Machine-learning estimates, not calculations

low quartz (silicon(IV) oxide), gallium-rhenium pair (Ga_Si–Re_Si) by ML-predicted HSE06 (remark: shallow levels aren't counted) => transition level above valence band (0/-1) 5.31 eV
diamond (carbon), vacancy-iron pair (Vac_C–Feᵢ) by ML-predicted HSE06 => binding energy (positive if they attract) (v_C(-1) + Fe_i(0) → v_C–Fe_i(-1)) 7.22 eV
3C-carborundum, zinc-vacancy pair (Zn_C–Vac_Si) by ML-predicted HSE06 => binding energy (positive if they attract) (Zn_C(-1) + v_Si(-1) → Zn_C–v_Si(-2)) 3.24 eV
m-zirconium(IV) oxide, aluminum-beryllium pair (Al_Zr–Be_Zr) by ML-HSE06 => binding energy (positive if they attract) (Al_Zr(+1) + Be_Zr(+1) → Al_Zr–Be_Zr(+2)) 1.29 eV
monoclinic indium gallium zinc oxide (InGaZnO₄) (P2/m), aluminum-titanium pair (Al_Ga–Ti_In), an ordered alloy by estimated HSE06 => binding energy (positive if they attract) (Al_Ga(0) + Ti_In(+1) → Al_Ga–Ti_In(+1)) 0.01 eV
polar orthorhombic hafnium(IV) oxide (Pca2₁), sodium-scandium pair (Na_Hf–Sc_Hf) by surrogate HSE06 (remark: shallow levels aren't counted) => transition level above valence band (-2/-4) 1.91 eV
c-elemental silicon, phosphorus-manganese pair (P_Si–Mnᵢ) by ML-predicted HSE06 (remark: shallow levels aren't counted) => transition level above valence band (+1/0) 0.87 eV
beta-gallium sesquioxide (C2/m), sodium-tin pair (Na_Ga–Sn_Ga) by ML-HSE06 => binding energy (positive if they attract) (between neutral defects) 3.57 eV
alpha-aluminum(III) oxide (R3̄c), lithium-nitrogen pair (Liᵢ–Nᵢ) by ML-HSE06 => binding energy (positive if they attract) (Li_i(+1) + N_i(+3) → Li_i–N_i(+4)) -0.69 eV
wurtzite gallium mononitride (P6₃mc), yttrium-nitrogen pair (Y_Ga–Nᵢ) by estimated HSE06 (remark: shallow levels aren't counted) => transition level above valence band (+3/+2) 0.09 eV
tetragonal zirconium(IV) silicate (ZrSiO₄) (I4₁/amd), carbon-yttrium pair (C_O–Y_Si) by surrogate HSE06 (remark: shallow levels aren't counted) => transition level below conduction band (+3/+1) 3.48 eV
cubic magnesium monoxide (MgO) (Fm3̄m), selenium-sodium pair (Se_O–Naᵢ) by estimated HSE06 => binding energy (positive if they attract) (Se_O(+2) + Na_i(+1) → Se_O–Na_i(+3)) -0.53 eV
HfZrO4 (Pc), K on Zr's site next to Y on Zr's site, an ordered alloy by ML-estimated HSE06 => binding energy (positive if they attract) (Fermi level at the host's own trapped hole's level) 0.08 eV